Output of a DFT surrogate for materials that may not exist (not first-principles results):

gold indium sulfide AuIn₅S₈ (space group #216); ML-HSE06; predicted energy band gap: 0.43 eV
Hg-Au-Cd compound Hg₃AuCd (space group #11), (0 1 0) surface; an ML model of the study of adsorption in HSE06 (starting from r2SCAN's structures); H adsorption energy (HSE06): 0.54 eV
platinum scandium sulfide PtSc₆S₄ (space group #63); ML-PBEsol; resistivity ρ at 300 K: 80 μΩ·cm
amorphous SiO2/HfO2 with an oxide layer of 50% Ca and 50% Sm; ML-r²SCAN (remark: a learned potential made the glass; this method failed a lab check; the HfO2 is largely crystalline); change in threshold voltage: -0.722 V
CdSe(0001̄) covered by HfIr₃; ML-r2SCAN with HSE06 band edges (remark: this method failed a lab check); n-type Schottky barrier height: 0.21 eV
junction between NaTaₓSb₁₋ₓO₃ (x = 0.5) and YAlO₃ on Ba₀.₅Sr₀.₅TiO₃(001); an ML model of a dielectric-dependent hybrid + spin-orbit coupling (remark: this method failed a lab check); conduction band lineup (YAlO₃ measured from NaTa₀.₅Sb₀.₅O₃): 2.13 eV
Li2CdGeO4 (space group Pc); ML-r²SCAN (remark: without LO-TO splitting); top zone-centre optical mode: 750 1/cm
amorphous SiO2/HfO2 with an oxide layer of 75% Dy and 25% Eu; ML-r²SCAN (remark: a learned potential made the glass; this method failed a lab check; the HfO2 is largely crystalline); change in threshold voltage: -0.406 V
CaMgAg5 (space group I-4m2), Ag migration by the vacancy mechanism, path: the easiest; ML-r2SCAN on a learned potential's paths; migration barrier: 0.43 eV
RbHfAsSe (space group #59), strontium substituting for rubidium; ML-HSE06 (remark: further charges may be stable); transition level ε(0/-1) measured from the VBM: 1.07 eV
Ba-Mg-Sn compound Ba₃MgSn₄ (space group #123), (1 1 2) surface; ML-PBEsol; E_surf: 0.52 J/m^2
Pd-Bi compound Pd₂Bi (space group #139); ML-r²SCAN; compression modulus: 120 GPa